Learned estimates of DFT results (not calculations)

When MnAlSn4 (P-1) is calculated with ML-r2SCAN, the universal anisotropy index is 0.79.
We ran ML-r2SCAN on ordered In₁₁Si₁.₅Ge₁.₅Pt (P4/mmm) and found that its universal anisotropy index is 0.72.
When Y₂CdSnGe (Pmmn) is calculated with ML-r2SCAN, the universal anisotropy index is 0.45.
When URuO₃ (Pnma) is calculated with ML-r2SCAN, the universal anisotropy index is 0.76.